Task: estimate the ML-r2SCAN result for NbRh3/Si(110), with interfacial Al.
Answer: areal energy density of the interface -0.85 J/m2